ML-r2SCAN+U and HSE06 gives CuFe₂F₈·2H₂O (C2/c, #15) an electronic permittivity of 2.37.
ML-r2SCAN and r2SCAN+rVV10 gives Rb2Ag2SeS (Amm2) an electronic permittivity of 4.16.
ML-r2SCAN+U and HSE06 gives Dy₂Ni₂O₇ (Fd3̄m, #227) an electronic permittivity of 8.6.
ML-r2SCAN meta-GGA gives Nd₂WO₆ (C2/c, #15) an electronic permittivity of 4.36.
ML-r2SCANh predicts that Zn(N3)2 (C2) has an electronic permittivity of 2.75.
ML-HSE06 hybrid DFT predicts that FeAlF₆ (R3̄, #148) has an electronic permittivity of 2.22.
ML-r2SCAN meta-GGA predicts that PbTi(PO₄)₂ (C2/c, #15) has an electronic permittivity of 3.84.
ML-r2SCAN+U and HSE06 predicts that AgTeO3 (P21/c) has an electronic permittivity of 4.59.
ML-HSE06 hybrid DFT predicts that Ca₃Zn₆As₂PN₃ (I4mm, #107) has an electronic permittivity of 8.5.
ML-HSE06 hybrid DFT predicts that Pt₂VO₆ (P4₂/mnm, #136) has an electronic permittivity of 8.2.
ML-r2SCAN meta-GGA gives CdIn₂Te₄ (I4̄, #82) an electronic permittivity by r2SCAN of 8.4.
ML-r2SCAN meta-GGA gives K₂TaNbO₆ (P1̄, #2) an electronic permittivity of 4.24.
ML-r2SCAN meta-GGA predicts that Mg4Tl8GePb3I8Cl16 (P21/c) has an electronic permittivity by r2SCAN of 4.44.
ML-HSE06 hybrid DFT predicts that Hg₂HfZrO₆ (Fm3̄m, #225) has an electronic permittivity of 5.23.
ML-r2SCAN+U and HSE06 predicts that C6H12CaCoO12 (C2/c) has an electronic permittivity of 2.42.
ML-HSE06, on the structure from r2SCAN predicts that Gd₂Ta₂V₃RhO₁₂ (P3, #143) has an electronic permittivity in HSE06 of 5.88.